Estimates from a network trained on simulations for materials that may not exist (not calculations):

Calculations on the Au–Te exchange defect in KAu3Te4 (Pm-3n, no. 223) (charge: 0) with ML-r²SCAN yield a formation energy of a close antisite pair of 1.28 eV.
Calculations on Mn and Ag on each other's sites in MnAgSi (P-62m) (charge: 0) with ML-r²SCAN yield a formation energy of a close antisite pair of 0.29 eV.